Estimates from a network trained on simulations for materials that may not exist (not first-principles results):

* ScNbBC (Cmcm, no. 63): ML-r²SCAN plasma frequency 3.79 eV
* fcc Co(110)/rhombohedral MgPdF6(01-12) interface: ML-r2SCAN+rVV10 with HSE06 band edges (remark: this method failed a lab check) Schottky barrier to the conduction band 0.92 eV
* Cs3Ac(AsO4)2 (P-3m1, no. 164), Vac_Cs: ML-HSE (remark: further charges may be stable) transition level ε(+/0) measured from the VBM 0.36 eV
* fcc Pt(100)/tetragonal Cu2ZnSiTe4(001) interface: ML-r2SCAN+rVV10 with HSE06 band edges (remark: this method failed a lab check) Schottky barrier to the conduction band 0.55 eV